Estimated by a model fitted to DFT

| compound | space group | system | theory | remark | result |
|---|---|---|---|---|---|
| diamond-cubic carbon | Fd-3m | copper diffusing interstitially, 2+ charge state | ML-r²SCAN | - | migration barrier 0.48 eV |
| 4H-SiC | P63mc | Pd on C's site next to Zn on C's site | estimated HSE06 | - | binding energy (positive if they attract) (Pd_C(+1) + Zn_C(-1) → Pd_C–Zn_C(0)) 1.63 eV |
| wurtzite ZnO | P63mc | Ba on Zn's site next to S on O's site | ML-estimated HSE06 | - | binding energy (positive if they attract) (Ba_Zn(0) + S_O(0) → Ba_Zn–S_O(0)) -0.15 eV |
| α-quartz silicon dioxide | - | complex of silicon-site germanium and an interstitial copper atom | ML-estimated HSE06 | - | binding energy (positive if they attract) (Ge_Si(0) + Cu_i(+2) → Ge_Si–Cu_i(+2)) 0.04 eV |
| cubic yttrium(III) oxide | Ia-3 | complex of oxygen-site gallium and yttrium-site zinc | estimated HSE06 | - | binding energy (positive if they attract) (Ga_O(-1) + Zn_Y(-1) → Ga_O–Zn_Y(-2)) 1.01 eV |
| monoclinic hafnium dioxide | - | complex of a hafnium vacancy defect and an interstitial vanadium atom | estimated HSE06 | shallow levels aren't counted | transition level above valence band (+2/+1) 0.92 eV |
| alpha-quartz germanium oxide | - | complex of germanium-site gallium and germanium-site lanthanum | surrogate HSE06 | - | binding energy (positive if they attract) (Ga_Ge(0) + La_Ge(0) → Ga_Ge–La_Ge(0)) 1.43 eV |
| β-gallia | - | complex of gallium-site iron and an interstitial potassium atom | surrogate HSE06 | shallow levels aren't counted | transition level above valence band (+1/0) 3.19 eV |
| zircon-type hafnium orthosilicate | I41/amd | iron diffusing interstitially, 1+ charge state | estimated HSE06 | - | migration barrier 0.54 eV |
| 3C-gallium(III) phosphide | - | complex of gallium-site niobium and phosphorus-site sulfur | estimated HSE06 | - | binding energy (positive if they attract) (Nb_Ga(+1) + S_P(+1) → Nb_Ga–S_P(+2)) -0.23 eV |
| hexagonal boron nitride | - | complex of boron-site aluminum and boron-site calcium | estimated HSE06 | shallow levels aren't counted | transition level below conduction band (+1/0) 4.03 eV |
| wurtzite AlN | P63mc | In on Al's site next to interstitial N | surrogate HSE06 | shallow levels aren't counted | transition level above valence band (0/-1) 2.67 eV |
| bixbyite indium sesquioxide | Ia-3 | complex of indium-site beryllium and indium-site silicon | ML-estimated HSE06 | shallow levels aren't counted | transition level above valence band (+2/+1) 0.89 eV |
| monoclinic ZrO2 | P21/c | vacancy of Zr next to interstitial C | ML-estimated HSE06 | - | binding energy (positive if they attract) (between neutral defects) 9.54 eV |
| CaF2 | Fm-3m | Ag on Ca's site next to O on F's site | ML-estimated HSE06 | - | binding energy (positive if they attract) (Ag_Ca(+1) + O_F(+1) → Ag_Ca–O_F(+2)) 0.71 eV |
| diamond cubic silicon | Fd-3m | complex of arsenic at a substitutional site and an interstitial copper atom | surrogate HSE06 | - | binding energy (positive if they attract) (between neutral defects) 0.43 eV |